Within ML-HSE06, a Cs3Sb3AtAu3(010) slab (#5) (from the bulk band edges) is found to have an ionization potential of 3.69 eV. a HgMnTe3O12(10-1) slab (#3) (from the bulk band edges) was studied in ML-r²SCAN+U, where its ionization potential equals 8.25 eV. Within ML-HSE06, a BaRu2O6(0001) slab (#193) (from the bulk band edges) is found to have an ionization potential of 3.84 eV. a Ca3Sn2O7(100) slab (#36) (from the bulk band edges) was studied in ML-r²SCAN, where its ionization potential equals 5.14 eV.